ML-PBEsol predicts that Co2Si3Ni3S2 [R-3c] has a formation enthalpy of -0.5 eV per atom.

ML-r²SCAN gives Ta4Al9B3O28(011) [P-1] a valence band maximum below the vacuum level of 7.5 eV.

ML-HSE06+SOC predicts that Zn0.125Cd0.1875Mg0.6875Se/Zn0.4375Cd0.5Mg0.0625Se on Zn0.625Cd0.375Se(001) (remark: this method failed a lab check) has a conduction band offset of Zn0.4375Cd0.5Mg0.0625Se with respect to Zn0.125Cd0.1875Mg0.6875Se of -0.5 eV.

ML-r²SCAN+rVV10 gives bilayer Nb2Pd3S5 (remark: this method failed a lab check) an interfacial work of separation of 0.39 J m-2.

ML-r²SCAN gives ZrCo3P2 [C2/m] a B_0 of 223 GPa.

ML-r²SCAN gives largely disordered BaW on amorphous HfO2 with 2 O/nm² between them (remark: a learned potential made the glass; this method failed a lab check) an effective work function of the metal on the dielectric of 3.2 eV.

ML-r²SCAN+rVV10 predicts that P-6m2 NbN(10-10) on P63mc CdS(10-10) (remark: this method failed a lab check) has a separation work of 0.5 J m-2.

ML-r²SCAN+rVV10 gives CdIn2SiAs4(102) [I-42m] (from the bulk band edges) a valence band maximum below the vacuum level of 5.2 eV.

ML-r²SCAN gives NaCa2Ga2Te2F [Cmcm] a predicted energy gap of 0.0 eV.

an ML model of a learned potential gives amorphous Ta40Si34Al18Sr8 oxide a mass density ρ_m of 4.6 g/cm3.

ML-r²SCAN gives Ta4Nb3N(10-11) [R-3m] a S adsorption energy (r2SCAN) of -3.7 eV.

ML-r²SCAN+rVV10 predicts that a cubic LaH2(111)/orthorhombic BaAg2(011) junction (remark: this method failed a lab check) has a separation work of 0.8 J m-2.

ML-r²SCAN gives Yb3Ho3Al3Co2Au3 [P4/mmm] a B_0 of 76 GPa.

ML-r²SCAN predicts that Cs2CaF4(001) [Pbam] has a valence band maximum below the vacuum level of 6.1 eV.

ML-r²SCAN predicts that MgBH3 [Pnma] has an average LTC at 300 K excluding isotope scattering, from r2SCAN Boltzmann transport calculations of 5 W/(m K).

ML-r²SCAN+rVV10 gives a cubic BeSe(100)/orthorhombic Rb2P3(111) junction (remark: this method failed a lab check) a separation work of 0.6 J m-2.

ML-r²SCAN+rVV10 predicts that melt-quenched amorphous As49S43Ge8 (remark: a learned potential made the glass) has an E of 18 GPa.

ML-r²SCAN+rVV10 with HSE06 band edges predicts that orthorhombic Te2SO7(010) contacted by fcc Cu(100) (remark: this method failed a lab check) has an E_c − E_F at the interface of 0.5 eV.

ML-r²SCAN predicts that Ru in Ta at 900 K has a ΔG_seg at grain boundaries of -0.4 eV.

ML-r²SCAN+rVV10 gives La6Sb5P [C2/m] a shear modulus of 35 GPa.

ML-r²SCAN predicts that melt-quenched amorphous Si0.66Mg0.34O0.85N0.54 (remark: a learned potential made the glass) has a static relative permittivity of 8.

ML-HSE06 predicts that Ba2ZnIrO6 [Fm-3m] has an ion-clamped dielectric constant of 5.7.

ML-r²SCAN+rVV10 gives Dy6Al2Ni2Se7S7 [P-1] a m_e* of 4 m_0.

ML-HSE06 predicts that Se-site N in BaSe2 [C2/c] (remark: further charges may be stable) has a (+/0) level relative to the valence band maximum of 0.6 eV.